Estimated by a model fitted to DFT

Task: estimate the ML-predicted r2SCAN+rVV10 result for the NaH(100)/InPO4(001) interface.
Answer: W_sep 1.71 J/m2

Q: What does ML-predicted r2SCAN+rVV10 give for the fcc Co(111)/PbTi3O7(100) interface (remark: this method failed a lab check: work of separation)?
A: The W_sep is 0.83 J/m2.

Task: estimate the ML-predicted r2SCAN+rVV10 result for Pm-3m HfRu(111) on R-3m NaHoS2(0001) (remark: this method failed a lab check: work of separation).
Answer: W_sep 1.64 J/m2

Q: What does ML-predicted r2SCAN+rVV10 give for the Pt2Te3(0001)/Ir2Si(001) interface?
A: The W_sep is 1.42 J/m2.

Task: estimate the ML-predicted r2SCAN+rVV10 result for P-3m1 Li2CeP2(0001) on Fm-3m SrCl2(111).
Answer: W_sep 0.23 J/m2

Q: What does ML-predicted r2SCAN+rVV10 give for Fm-3m SrS(100) on R-3 ZnSnF6(11-20)?
A: The W_sep is 0.84 J/m2.

Task: estimate the ML-predicted r2SCAN+rVV10 result for Fm-3m LaS(100) on P63/mmc Ti2GaC(0001).
Answer: W_sep 2.05 J/m2

Q: What does ML-predicted r2SCAN+rVV10 give for the YRh2(111)/Ba2PCl(01-12) interface (remark: this method failed a lab check: work of separation)?
A: The W_sep is 1.84 J/m2.

Task: estimate the ML-predicted r2SCAN+rVV10 result for the Pt6Si5(001)/Pb(111) interface.
Answer: W_sep 2.16 J/m2

Q: What does ML-predicted r2SCAN+rVV10 give for the Co2FeAl(110)/Dy2O2Te(103) interface (remark: this method failed a lab check: work of separation)?
A: The W_sep is 1.59 J/m2.

Q: What does ML-predicted r2SCAN+rVV10 give for the AlGaAs2(112) [zincblende (110)]/perovskite CaSnO3(001) interface?
A: The W_sep is 1.62 J/m2.

Task: estimate the ML-predicted r2SCAN+rVV10 result for the VB2(10-12)/Rb2P3(111) interface (remark: this method failed a lab check: work of separation).
Answer: W_sep 1.51 J/m2

Task: estimate the ML-predicted r2SCAN+rVV10 result for the ThTe(110)/Ho2O2Se(01-11) interface (remark: this method failed a lab check: work of separation).
Answer: W_sep 1.55 J/m2

Task: estimate the ML-predicted r2SCAN+rVV10 result for the Ga(001)/CaTiO3(010) interface (remark: this method failed a lab check: work of separation).
Answer: W_sep 0.82 J/m2

Q: What does ML-predicted r2SCAN+rVV10 give for the TiN(100)/GeSb2Te4(0001) interface (remark: this method failed a lab check: work of separation)?
A: The W_sep is 0.6 J/m2.

Q: What does ML-predicted r2SCAN+rVV10 give for the MnGa(001)/WN(10-10) interface?
A: The W_sep is 3.86 J/m2.